Estimates from a network trained on simulations for possibly hypothetical materials (not simulated directly):

[ML-r²SCAN] TiRh3 on CdSe(000-1): interface energy = 0.54 J/m²
[ML-r²SCAN] Cs2Mg3Te4 (No. 72): electronic permittivity by r2SCAN = 4.46
[ML-r2SCAN+rVV10] CsKLi2CeSb3 (P-3m1): hole mass = 1.54 m_e
[ML-r²SCAN] Nb (No. 194), (11-22) surface plane: surface energy = 2.36 J/m2
[ML-r2SCAN with HSE06 band edges] MoNi4 contact on 4H-SiC(000-1) (remark: this method failed a lab check): electron barrier = 1.32 eV
[ML-HSE06 + SOC] In0.9375Al0.0625As0.6875Sb0.3125/In0.6875Ga0.3125As0.375Sb0.625 on ZnTe(001) (remark: this method failed a lab check): electron barrier from the first layer into the second = 0.20 eV
[ML-r²SCAN] Pr4N3Br (P63/mmc) (remark: 4f levels left out): predicted band gap = 0.00 eV
[ML-HSE06 + SOC] interface of Al0.0625Ga0.9375As0.8125P0.1875 with AlAs on a (001) GaAs substrate (remark: this method failed a lab check): hole barrier from the first layer into the second = 0.49 eV